Estimates from a network trained on simulations (not calculations).

Calculations on Os(0001) on Si2N2O(010) (sinoite structure) with ML-r2SCAN+rVV10 (remark: this method failed a lab check) yield a separation work of 2.4 J m⁻².

With ML-r2SCAN+rVV10, we obtain for Cu(111) on LaOCl(001) (matlockite structure) (remark: this method failed a lab check) a separation work of 0.4 J m⁻².